Surrogate-model predictions

| crystal | space group | case | theory | remark | result |
|---|---|---|---|---|---|
| hafnium(IV) oxide | Pca2₁ | boron–manganese defect pair (B_Hf–Mnᵢ) | ML-predicted HSE | shallow levels aren't counted | (2-/3-) CTL above the VBM 5.47 eV |
| 4H-carborundum | - | V_C-mediated Ni_C diffusion, +2 charge state | ML-r²SCAN | - | migration barrier 4.99 eV |
| monoclinic ZrO2 | P21/c | N on O's site next to interstitial O | ML-estimated HSE | - | complex binding energy for (N_O–Oᵢ)³⁻ formed from N_O⁻ + Oᵢ²⁻ (energy cost of separating the pair) -0.28 eV |
| quartz (silicon(IV) oxide) | P3₂21 | sulfur–fluorine defect pair (S_O–Fᵢ) | surrogate HSE | - | complex binding energy for neutral pair from neutral constituents (energy cost of separating the pair) 1.96 eV |
| zinc-blende GaP | F-43m | interstitial K next to interstitial N | estimated HSE | - | complex binding energy for (Kᵢ–Nᵢ)⁰ formed from Kᵢ⁺ + Nᵢ⁻ (energy cost of separating the pair) 0.91 eV |
| bixbyite diindium trioxide | Ia-3 | germanium–manganese defect pair (Ge_In–Mnᵢ) | ML-estimated HSE | - | complex binding energy for neutral pair from neutral constituents (energy cost of separating the pair) 0.29 eV |
| alpha-Al2O3 | R-3c | Mo on Al's site next to interstitial F | estimated HSE | - | complex binding energy for (Mo_Al–Fᵢ)⁰ formed from Mo_Al⁺ + Fᵢ⁻ (energy cost of separating the pair) 0.99 eV |
| A-lanthanum sesquioxide | - | bromine–potassium defect pair (Br_O–Kᵢ) | ML-estimated HSE | shallow levels aren't counted | (4+/2+) CTL above the VBM 0.41 eV |
| 2H-MoS2 | P63/mmc | vacancy of Mo next to interstitial O | surrogate HSE | - | complex binding energy for neutral pair from neutral constituents (energy cost of separating the pair) 1.03 eV |
| diamond (carbon) | - | sodium–sodium defect pair (Naᵢ–Naᵢ) | ML-HSE | shallow levels aren't counted | (2+/0) CTL above the VBM 4.46 eV |
| diamond cubic elemental silicon | - | nickel–silicon defect pair (Niᵢ–Siᵢ) | estimated HSE | - | complex binding energy for (Niᵢ–Siᵢ)⁰ formed from Niᵢ⁰ + Siᵢ⁰ (energy cost of separating the pair) 0.79 eV |
| rutile TiO2 | P42/mnm | Hf on Ti's site next to Ti on O's site | surrogate HSE | - | complex binding energy for neutral pair from neutral constituents (energy cost of separating the pair) -0.04 eV |
| tetragonal rutile tin(IV) oxide | - | magnesium–nitrogen defect pair (Mg_Sn–Nᵢ) | ML-estimated HSE | - | complex binding energy for (Mg_Sn–Nᵢ)⁺ formed from Mg_Sn⁻ + Nᵢ²⁺ (energy cost of separating the pair) 3.16 eV |
| 2H-WSe2 | P63/mmc | Hf on W's site next to interstitial Ni | ML-estimated HSE | - | complex binding energy for (Hf_W–Niᵢ)⁻ formed from Hf_W²⁻ + Niᵢ⁺ (energy cost of separating the pair) 1.01 eV |
| zinc-blende aluminium arsenide | - | silicon–manganese defect pair (Si_Al–Mnᵢ) | estimated HSE | - | complex binding energy for (Si_Al–Mnᵢ)²⁺ formed from Si_Al⁺ + Mnᵢ⁺ (energy cost of separating the pair) -0.28 eV |
| hafnium zirconate | Pc | gallium–fluorine defect pair (Ga_Hf–Fᵢ), compositionally ordered alloy | ML-predicted HSE | shallow levels aren't counted | (2-/4-) CTL above the VBM 5.29 eV |